* Mn$_{2}$Fe$_{6}$Pd$_{3}$Se$_{8}$ (space group I4mm, tetragonal): ML-r2SCAN maximum sphere-projected spin moment 3.8 Bohr magnetons
* Y3GaCo5Cu2 (space group I-42m): ML-r2SCAN imaginary dielectric function ε$_{2}$ (interband only) at 5 eV 6.5